Neural-network predictions for possibly hypothetical materials.

SeFeF$_6$ [R$\bar{3}$]; ML-r²SCAN+U (remark: without LO-TO splitting); highest-frequency Γ mode without LO–TO splitting: 565 cm-1
NaBeSb [F$\bar{4}$3m]; ML-r²SCAN (remark: without LO-TO splitting); highest-frequency Γ mode without LO–TO splitting: 400 cm-1
Sr$_2$BiScO$_6$ [Fm$\bar{3}$m]; ML-r²SCANh (remark: without LO-TO splitting); highest-frequency Γ mode without LO–TO splitting: 768 cm-1
Ba$_3$Al$_3$N$_5$ [C2/c]; ML-r²SCAN (remark: without LO-TO splitting); highest-frequency Γ mode without LO–TO splitting: 763 cm-1
Cu2HgGeTe4 [I-42m]; ML-r²SCAN+rVV10 (remark: without LO-TO splitting); highest-frequency Γ mode without LO–TO splitting: 224 cm-1
Ti5V2SiPt [P-31m]; ML-r²SCAN (remark: without LO-TO splitting); highest-frequency Γ mode without LO–TO splitting: 358 cm-1
Pb$_2$TmAsO$_6$ [R$\bar{3}$]; ML-r²SCAN (remark: without LO-TO splitting); highest-frequency Γ mode without LO–TO splitting: 734 cm-1
huntite-type GdAl$_3$(BO$_3$)$_4$; ML-r²SCAN (remark: without LO-TO splitting); highest-frequency Γ mode without LO–TO splitting: 1364 cm-1
PtAuF$_6$ [P$\bar{1}$]; ML-r²SCAN (remark: without LO-TO splitting); highest-frequency Γ mode without LO–TO splitting: 601 cm-1
Fe$_3$Pt [P6$_3$/mmc]; ML-r²SCAN (remark: without LO-TO splitting); highest-frequency Γ mode without LO–TO splitting: 266 cm-1
MgSr$_3$O$_4$ [Cm]; ML-r²SCANh (remark: without LO-TO splitting); highest-frequency Γ mode without LO–TO splitting: 573 cm-1
BaCaMgP$_2$ [Cmc2$_1$]; ML-r²SCAN+rVV10 (remark: without LO-TO splitting); highest-frequency Γ mode without LO–TO splitting: 337 cm-1
NdO(NbO$_3$) [Pcca]; ML-r²SCAN+rVV10 (remark: without LO-TO splitting); highest-frequency Γ mode without LO–TO splitting: 868 cm-1
Al$_2$Ge$_3$N$_4$ [Pca2$_1$]; ML-r²SCAN (remark: without LO-TO splitting); highest-frequency Γ mode without LO–TO splitting: 804 cm-1
CeHgS$_2$ [P3]; ML-r²SCAN+rVV10 (remark: without LO-TO splitting); highest-frequency Γ mode without LO–TO splitting: 288 cm-1
Y$_2$(C$_2$O$_4$)(HAsO$_3$)$_2$·4H$_2$O [P$\bar{1}$]; ML-r²SCAN (remark: without LO-TO splitting); highest-frequency Γ mode without LO–TO splitting: 3683 cm-1
Ba$_3$InRhO$_6$ [R$\bar{3}$c]; ML-r²SCAN (remark: without LO-TO splitting); highest-frequency Γ mode without LO–TO splitting: 553 cm-1
CaW$_2$O$_4$ [P2$_1$/c]; ML-r²SCAN+U (remark: without LO-TO splitting); highest-frequency Γ mode without LO–TO splitting: 691 cm-1
Y$_2$Hf$_2$O$_5$Se$_2$ [Cccm]; ML-r²SCAN (remark: without LO-TO splitting); highest-frequency Γ mode without LO–TO splitting: 818 cm-1
Ba$_2$AlO$_4$ [I4/mmm]; ML-r²SCAN (remark: without LO-TO splitting); highest-frequency Γ mode without LO–TO splitting: 539 cm-1
ordered Mg$_{0.125}$Zn$_{0.125}$Cd$_{0.75}$Se [Amm2]; ML-r²SCANh (remark: without LO-TO splitting); highest-frequency Γ mode without LO–TO splitting: 286 cm-1
TlLaS$_2$ [R$\bar{3}$m]; ML-r²SCAN+rVV10 (remark: without LO-TO splitting); highest-frequency Γ mode without LO–TO splitting: 250 cm-1
SrCa$_2$IrO$_5$ [P3m1]; ML-r²SCAN (remark: without LO-TO splitting); highest-frequency Γ mode without LO–TO splitting: 689 cm-1
Si$_5$Se$_4$ [C2/m]; ML-r²SCAN (remark: without LO-TO splitting); highest-frequency Γ mode without LO–TO splitting: 522 cm-1